Li3BaAs2 (C2/m) was studied in ML-r2SCAN shifted to the HSE06 gap, where its onset of direct absorption at 10 per μm equals 2.08 eV.
Within ML-r2SCAN+rVV10 shifted to the HSE06 gap, Br₁₂CsF₂K₄RbRe₂ (R3̄m) is found to have an onset of direct absorption at 10 per μm of 3.56 eV.
GeLiNiO₄ (Imma) was studied in ML-r2SCAN shifted to the HSE06 gap, where its onset of direct absorption at 10 per μm equals 2.83 eV.
Within ML-r2SCAN+rVV10 shifted to the HSE06 gap, TlCaICl6 (P312) is found to have an onset of direct absorption at 10 per μm of 2.69 eV.
LaP₃O₉ (lanthanum metaphosphate) (P321) was studied in ML-r2SCAN shifted to the HSE06 gap, where its onset of direct absorption at 10 per μm equals 8.22 eV.
GeNi₂PbS₆ (R3) was studied in ML-r2SCAN+U shifted to the HSE06 gap, where its onset of direct absorption at 10 per μm equals 1.54 eV.
MgPd2F8 (Cc) was studied in ML-r2SCAN+U shifted to the HSE06 gap, where its onset of direct absorption at 10 per μm equals 3.00 eV.
Within ML-r2SCAN+rVV10 shifted to the HSE06 gap, Rb6SrZrBrCl11 (P-3m1) is found to have an onset of direct absorption at 10 per μm of 5.28 eV.
MgP₂Sr₂ (I4/mmm) was studied in ML-r2SCAN+rVV10 shifted to the HSE06 gap, where its onset of direct absorption at 10 per μm equals 2.59 eV.
Mn₂O₅Sr₂ (Pbam) was studied in ML-r2SCAN+U shifted to the HSE06 gap, where its onset of direct absorption at 10 per μm equals 3.63 eV.
O₆PaRb₂Ta (P4mm) was studied in ML-r2SCAN shifted to the HSE06 gap, where its onset of direct absorption at 10 per μm equals 5.59 eV.
Cs4CdTe3 (P42/mnm) was studied in ML-r2SCAN+rVV10 shifted to the HSE06 gap, where its onset of direct absorption at 10 per μm equals 3.23 eV.
Within ML-r2SCAN shifted to the HSE06 gap, Ca2ZnF6 (P41) is found to have an onset of direct absorption at 10 per μm of 9.51 eV.
Within ML-r2SCAN+rVV10 shifted to the HSE06 gap, Ba₂GeSe₄ (P2₁/c) is found to have an onset of direct absorption at 10 per μm of 3.15 eV.
Within ML-r2SCAN+rVV10 shifted to the HSE06 gap, WSbOF9 (P21/c) is found to have an onset of direct absorption at 10 per μm of 6.64 eV.
Within ML-r2SCAN+rVV10 shifted to the HSE06 gap, Ba₆Hf₃S₁₃ (P2) is found to have an onset of direct absorption at 10 per μm of 3.02 eV.
Within ML-r2SCAN shifted to the HSE06 gap, CO₁₄Si₃Tl₄ (Fd3̄m) is found to have an onset of direct absorption at 10 per μm of 3.65 eV.
BiCs₄In₂Sb (P6̄m2) was studied in ML-r2SCAN shifted to the HSE06 gap+SOC, where its onset of direct absorption at 10 per μm equals 1.27 eV.
Within ML-r2SCAN+rVV10 shifted to the HSE06 gap, CaCl₆Sn₂ (C2/m) is found to have an onset of direct absorption at 10 per μm of 4.41 eV.
Na₉Sb₃Sc₂Se₁₈Ti₄ (P3) was studied in ML-r2SCAN+rVV10 shifted to the HSE06 gap, where its onset of direct absorption at 10 per μm equals 1.73 eV.
Within ML-r2SCAN+rVV10 shifted to the HSE06 gap, Na₃O₆Pu₂Y (C2/m) is found to have an onset of direct absorption at 10 per μm of 2.60 eV.
Within ML-r2SCAN+rVV10 shifted to the HSE06 gap, Br₂I₂Rb₂Sr (Ama2) is found to have an onset of direct absorption at 10 per μm of 5.78 eV.
AlC6N9 (P63/mcm) was studied in ML-r2SCAN shifted to the HSE06 gap, where its onset of direct absorption at 10 per μm equals 5.65 eV.
Ag₂KNpO₄ (Fmmm) was studied in ML-r2SCAN shifted to the HSE06 gap, where its onset of direct absorption at 10 per μm equals 3.57 eV.
CaCs₃F₉Zn₂ (P3̄m1) was studied in ML-r2SCAN+U shifted to the HSE06 gap, where its onset of direct absorption at 10 per μm equals 8.57 eV.
Al₄Cr₂LiNaSe₁₀ (F222) was studied in ML-r2SCAN shifted to the HSE06 gap, where its onset of direct absorption at 10 per μm equals 2.69 eV.
Within ML-r2SCAN+rVV10 shifted to the HSE06 gap, HoRbTe₂ (R3̄m) is found to have an onset of direct absorption at 10 per μm of 3.00 eV.
Within ML-r2SCAN shifted to the HSE06 gap, CaO₆SrTi₂ (R32) is found to have an onset of direct absorption at 10 per μm of 4.17 eV.
Within ML-r2SCAN+rVV10 shifted to the HSE06 gap, C13H13CuSc3O3 (P21) is found to have an onset of direct absorption at 10 per μm of 3.55 eV.
Mo₂O₁₃P₃Tl (C2/c) was studied in ML-r2SCAN+U shifted to the HSE06 gap, where its onset of direct absorption at 10 per μm equals 4.14 eV.
Ba₂BiO₁₁PV₂ (P2₁/c) was studied in ML-r2SCAN shifted to the HSE06 gap, where its onset of direct absorption at 10 per μm equals 4.83 eV.
O₅PuSe (P2₁/m) was studied in ML-r2SCAN+rVV10 shifted to the HSE06 gap, where its onset of direct absorption at 10 per μm equals 3.77 eV.